These calculated values have been blurred a little, so none is exact.

What does approximate HSE06 give for the binding energy E$_{b}$ (neutral pair from neutral constituents, positive if bound) of Ga on Si's site next to interstitial F in diamond cubic Si (Fd-3m)? about 1.74 eV.
Using approximate HSE06, we find that the binding energy E$_{b}$ (neutral pair from neutral constituents, positive if bound) for Y on Ca's site next to interstitial F in CaF2 (Fm-3m) is 7.82 eV.
The approximate HSE06 functional places the binding energy E$_{b}$ (neutral pair from neutral constituents, positive if bound) for $\mathrm{Al_{Ti}}$-$\mathrm{H_{i}}$ in anatase TiO$_{2}$ at about 2.97 eV.
The approximate HSE06 number for the binding energy E$_{b}$ (neutral pair from neutral constituents, positive if bound) of $\mathrm{F_{O}}$-$\mathrm{K_{Sn}}$ in alpha-SnO is 1.03 eV.
For $\mathrm{P_{Si}}$-$\mathrm{H_{i}}$ in β-Si$_{3}$N$_{4}$, we find the approximate HSE06 binding energy E$_{b}$ (neutral pair from neutral constituents, positive if bound) to be about 3.78 eV.
The short answer is that the approximate HSE06 binding energy E$_{b}$ (neutral pair from neutral constituents, positive if bound) for Sb on Ge's site next to Sb on Ge's site in diamond-cubic Ge (Fd-3m) is -0.6 eV.
Approximate HSE06 predicts the binding energy E$_{b}$ (neutral pair from neutral constituents, positive if bound) for Sn on Zn's site next to Sn on Zn's site in wurtzite ZnO (P63mc) to be 0.5 eV.
For $\mathrm{Fe_{Ga}}$-$\mathrm{Mg_{Ga}}$ in wurtzite GaN, the binding energy E$_{b}$ (neutral pair from neutral constituents, positive if bound) at the approximate HSE06 level of theory is about 0.46 eV.
According to approximate HSE06, the binding energy E$_{b}$ (neutral pair from neutral constituents, positive if bound) for F on O's site next to Si on Al's site in rhombohedral LaAlO3 (R-3c) equals about 0.00 eV.
The approximate HSE06 binding energy E$_{b}$ (neutral pair from neutral constituents, positive if bound) for $\mathrm{Ti_{Zr}}$-$\mathrm{Va_{O}}$ in m-ZrO$_{2}$ is 0.76 eV.
In the case of $\mathrm{Ti_{Hf}}$-$\mathrm{Li_{i}}$ in m-HfO$_{2}$, the binding energy E$_{b}$ (neutral pair from neutral constituents, positive if bound) from approximate HSE06 is about 2.5 eV.
Approximate HSE06 predicts the binding energy E$_{b}$ (neutral pair from neutral constituents, positive if bound) for Nb on Hf's site next to Zr on Hf's site in monoclinic HfO2 (P21/c) to be about -0.30 eV.
The value we adopt for the approximate HSE06 binding energy E$_{b}$ (neutral pair from neutral constituents, positive if bound) of $\mathrm{Zn_{Ga}}$-$\mathrm{Be_{i}}$ in alpha-GaN is about 3.94 eV.
Estimated binding energy E$_{b}$ (neutral pair from neutral constituents, positive if bound) for $\mathrm{Ga_{Zn}}$-$\mathrm{Va_{Zn}}$ in B4 ZnO (approximate HSE06): 3.1 eV.
At the approximate HSE06 level, the binding energy E$_{b}$ (neutral pair from neutral constituents, positive if bound) for $\mathrm{Al_{Sn}}$-$\mathrm{Zn_{Sn}}$ in rutile SnO$_{2}$ (remark: the host may rearrange around Al_Sn–Zn_Sn(0)) is 1.3 eV.
The predicted binding energy E$_{b}$ (neutral pair from neutral constituents, positive if bound) for $\mathrm{Be_{Si}}$-$\mathrm{F_{i}}$ in 4H-SiC (remark: Be_Si–F_i can rearrange into a lower defect), using approximate HSE06, is 4.60 eV.
In the approximate HSE06 description of $\mathrm{Al_{Zr}}$-$\mathrm{C_{O}}$ in Hf1 O4 Zr1 (No. 7, atomically ordered alloy), the binding energy E$_{b}$ (neutral pair from neutral constituents, positive if bound) is about 3.63 eV.
